Ge(110)–Mg<sub>2</sub>Au interface / ML-r2SCAN / interface energy: 0.69 J/m^2
CdSe(000-1)–ScPd<sub>3</sub> interface / ML-r2SCAN / interface energy: 0.24 J/m^2
Ca2N on AlGaN2(000-1) / ML-r2SCAN / interface energy: 0.97 J/m^2
α-Ga<sub>2</sub>O<sub>3</sub>(0001)–VB interface / ML-r2SCAN / interface energy: -0.15 J/m^2
CdZnTe<sub>2</sub>(110)–NiGa interface / ML-r2SCAN / interface energy: 0.99 J/m^2
LuB2 on AlGaAs2(110) / ML-r2SCAN / interface energy: 0.94 J/m^2
O-terminated diamond(100)–Ta<sub>5</sub>Si<sub>3</sub> interface / ML-r2SCAN / interface energy: -2.11 J/m^2
Ga<sub>2</sub>AsP(110)–Ta<sub>2</sub>Si interface / ML-r2SCAN / interface energy: 1.34 J/m^2